Calculated results with some random noise added

compound, space group, system, theory, remark, result
zinc-blende AlAs, F-43m, Si on Al's site next to Si on Al's site, approximate DFT-HSE06, -, binding energy Eb for Si(Al)^• + Si(Al)^• + 2 e⁻ -> (Si(Al)-Si(Al))^× (energy cost of separating the pair) -0.21 eV
m-HfO2, -, Sr atom occupying a Hf lattice site adjacent to interstitial H (Sr(Hf)–H(i)), approximate DFT-HSE06, the host may rearrange around Sr_Hf–H_i(+2); a lower state of Sr_Hf–H_i(+2) may be missing; the host may rearrange around Sr_Hf(+1), binding energy Eb for Sr(Hf)^• + H(i)^• -> (Sr(Hf)-H(i))^•• (energy cost of separating the pair) -0.04 eV
cubic Y2O3, Ia-3, Hf atom occupying an Y lattice site adjacent to interstitial H (Hf(Y)–H(i)), approximate DFT-HSE06, -, binding energy Eb for Hf(Y)^• + H(i)′ -> (Hf(Y)-H(i))^× (energy cost of separating the pair) 0.09 eV
wurtzite AlN, -, C atom occupying a N lattice site adjacent to a Li atom occupying an Al lattice site (CN–LiAl), approximate DFT-HSE06, C_N–Li_Al(+4) can rearrange into a lower defect; C_N–Li_Al(+4) may not be converged; C_N–Li_Al can rearrange into a lower defect, binding energy Eb for C(N)^••• + Li(Al)^• -> (C(N)-Li(Al))^•••• (energy cost of separating the pair) 6.26 eV
hexagonal GaN, -, Cd atom occupying a Ga lattice site adjacent to an O atom occupying a N lattice site (CdGa–ON), approximate DFT-HSE06, -, binding energy Eb for Fermi level at the valence band maximum (energy cost of separating the pair) 0.63 eV
CuAu-type InGaAs2, -, "C atom occupying an As lattice site adjacent to a Zn atom occupying a Ga lattice site (CAs–ZnGa), an ordered alloy", approximate DFT-HSE06, -, binding energy Eb for Fermi level at the valence band maximum (energy cost of separating the pair) -0.31 eV
α-quartz GeO2, P3121, Si atom occupying a Ge lattice site adjacent to a Ge monovacancy (SiGe–VGe), approximate DFT-HSE06, Si_Ge–v_Ge(0) has rearranged away from the named sites; the host may rearrange around Si_Ge–v_Ge(0); Si_Ge–v_Ge can rearrange into a lower defect; v_Ge can rearrange into a lower defect, binding energy Eb for neutral defects (energy cost of separating the pair) 0.1 eV
hafnium zirconium oxide HfZrO4, Pc, "Zr monovacancy adjacent to interstitial H (V(Zr)–H(i)), an ordered alloy", approximate DFT-HSE06, the host may rearrange around v_Zr–H_i(+2); a lower state of v_Zr–H_i(+2) may be missing; v_Zr(0) can rearrange into a lower defect; the host may rearrange around v_Zr(0); v_Zr can rearrange into a lower defect, binding energy Eb for V(Zr)^× + H(i)^• + h⁺ -> (V(Zr)-H(i))^•• (energy cost of separating the pair) 1.65 eV